Estimates for ideal, clean interfaces

Formula & Functional & Work of separation per unit area [J m⁻²] \\
\hline
V$_{8}$N(110) [P4$_{2}$/mnm] on top of titanium carbide (100) [Fm$\bar{3}$m] & ML-r2SCAN+rVV10 & 4.06 \\
indium bismuthide (001) [P4/nmm] on top of titanium nitride (100) [Fm$\bar{3}$m] & ML-r2SCAN+rVV10 & 0.7 \\
Ni$_{3}$Ge(100) [Pm$\bar{3}$m] on top of hafnium ditelluride (0001) [P$\bar{3}$m1] & ML-r2SCAN+rVV10 & 1.71 \\
V$_{3}$B$_{2}$(110) [P4/mbm] on top of NbIr$_{3}$(100) [Pm$\bar{3}$m] & ML-r2SCAN+rVV10 & 6.03 \\